Estimated by a model fitted to DFT

ML-r2SCAN+rVV10 predicts that P6/mmm LaCu2(0001) on P42/nmc HfO2(101) (remark: this method failed a lab check: work of separation) has a work of separation of 1.36 J/m².
ML-r2SCAN+rVV10 gives SiO₂ (101̄0) [P3₂21] on top of NiBr₂ (0001) [R3̄m] a work of separation of 0.22 J/m².
ML-r2SCAN+rVV10 predicts that YB₄ (100) [P4/mbm] on top of InBi (001) [P4/nmm] has a work of separation of 1.37 J/m².
ML-r2SCAN+rVV10 predicts that Cmcm InI(010) on Fd-3m C(110) has a work of separation of 0.92 J/m².
ML-r2SCAN+rVV10 gives P-6m2 TaN(11-20) on I4/mcm CuAl2(101) a work of separation of 3.1 J/m².
ML-r2SCAN+rVV10 gives Cr₃C₂ (100) [Pnma] on top of LaCuO₃ (011̄2) [R3̄c] a work of separation of 6.06 J/m².
ML-r2SCAN+rVV10 gives YAg (100) [Pm3̄m] on top of Te (101̄0) [P3₁21] (remark: this method failed a lab check: work of separation) a work of separation of 3.21 J/m².
ML-r2SCAN+rVV10 gives AgCuS (010) [Cmcm] on top of Ga₂AsP (001) [P4̄m2] [zincblende (100)] a work of separation of 0.69 J/m².
ML-r2SCAN+rVV10 gives TbTe (100) [Fm3̄m] on top of Sm₂O₂S (011̄1) [P3̄m1] (remark: this method failed a lab check: work of separation) a work of separation of 0.68 J/m².
ML-r2SCAN+rVV10 gives MnAl (001) [P4/mmm] on top of FePt (100) [P4/mmm] a work of separation of 5.06 J/m².
ML-r2SCAN+rVV10 gives Ti₂AlN (0001) [P6₃/mmc] on top of Tm (101̄0) [P6₃/mmc] a work of separation of 3.17 J/m².
ML-r2SCAN+rVV10 gives P-3m1 Ni2In3(10-10) on Pnnm CrB4(100) a work of separation of 3.38 J/m².
ML-r2SCAN+rVV10 predicts that P63/mmc Mo2GaC(10-12) on P21/m V2O5(001) (remark: this method failed a lab check: work of separation) has a work of separation of 1.73 J/m².
ML-r2SCAN+rVV10 gives TiSi₂ (021) [Cmcm] on top of TbHg (110) [Pm3̄m] a work of separation of 2.41 J/m².
ML-r2SCAN+rVV10 gives NbN (110) with an Ag (111) overlayer (remark: this method has passed no lab check, and failed one on pairs that react) a work of separation of 2.39 J/m².
ML-r2SCAN+rVV10 gives Si₃Ge (112) [P4̄m2] [diamond structure (110)] on top of Ga₂AsP (100) [P4̄m2] [zincblende (110)] a work of separation of 2.59 J/m².
ML-r2SCAN+rVV10 gives NdZn (100) [Pm3̄m] on top of HfO₂ (101) [P4₂/nmc] (remark: this method failed a lab check: work of separation) a work of separation of 1.55 J/m².
ML-r2SCAN+rVV10 gives MgBr₂ (0001) [P3̄m1] on top of Ca₃GeO (110) [Imma] a work of separation of 0.39 J/m².
ML-r2SCAN+rVV10 predicts that P63/mmc Zn(10-10) on Pnma Ca2Si(001) (remark: this method failed a lab check: work of separation) has a work of separation of 1.42 J/m².
ML-r2SCAN+rVV10 gives Pnma PtSi(101) on P-3m1 CaCd2Sb2(10-11) (remark: this method failed a lab check: work of separation) a work of separation of 1.31 J/m².
ML-r2SCAN+rVV10 gives ErMg (110) [Pm3̄m] on top of DyCl₃ (021) [Cmcm] (remark: this method failed a lab check: work of separation) a work of separation of 1.46 J/m².
ML-r2SCAN+rVV10 predicts that CdS (0001)B [P6₃mc] on top of Bi₂Te₂Se (0001) [R3̄m] has a work of separation of 0.35 J/m².
ML-r2SCAN+rVV10 gives RuAl(110) on CaSnO3(001) (orthorhombic perovskite structure) (remark: this method failed a lab check: a work of adhesion's change between two substrates) a work of separation of 2.22 J/m².
ML-r2SCAN+rVV10 gives Lu (101̄0) [P6₃/mmc] on top of ZrO₂ (100) [P4₂/nmc] (remark: this method failed a lab check: work of separation) a work of separation of 2.81 J/m².